Predictions of a model fitted to DFT for real and hypothetical materials (not calculations).

When the junction between In0.125Ga0.875As0.125Sb0.875 and GaAs1−xSbx (x = 0.9375) grown on InAs(001) is calculated with ML-HSE06 with spin–orbit coupling (remark: this method failed a lab check), the electron barrier from the first layer into the second is 0.13 eV.
When V3Te3I6O13 (P4/mmm) is calculated with ML-r²SCAN+D4, the estimated band gap is 0.00 eV.
We ran ML-r²SCAN+D4 on LiZrSb (P4/nmm) and found that its bulk modulus is 66 GPa.
We ran ML-DFT-r2SCAN on Ni2SnSe4 (P-1) and found that its plasma frequency is 2.13 eV.
When the YF3 (010) (Pnma)/Sr2TiO4 (001) (I4/mmm) interface is calculated with ML-r²SCAN+rVV10 (remark: this method failed a lab check), the work of separation is 0.67 J/m².
We ran ML-r²SCAN+rVV10 on a neutral vacancy on the Te sublattice in KNaTe (P-1) (μ_Te at the Te-rich limit) and found that its formation energy is 4.19 eV.
We ran ML-DFT-r2SCAN on La2Cu2Ga3 (Cmcm) and found that its formation energy is -0.51 eV/atom.
We ran ML-r²SCAN+rVV10 on a dilute Ge dopant in Bi (bismuth) (R-3m) and found that its heat of solution from its element is 0.67 eV.
When non-crystalline Te-Ga-In (21 at.% Ga and 12 at.% In, balance Te) is calculated with ML-r²SCAN+rVV10 (remark: a learned potential made the glass), the density is 5.52 g/cm³.
We ran ML-r²SCANh on RbTl2NaIn4O8 (R-3m) and found that its formation energy is -1.56 eV/atom.
We ran ML-r²SCAN with HSE06 band edges on a substitutional Zr impurity at the Al site in BaAl4O7 (Pmn2_1) (under the most favorable growth conditions for the defect) (remark: further charges may be stable) and found that its formation energy with Fermi level in mid gap is -0.22 eV.
We ran ML-r²SCAN+U on CuAl2(AsO4)2(OH)2 (P-1) (remark: without LO-TO splitting) and found that its highest zone-center phonon frequency is 3775 cm-1.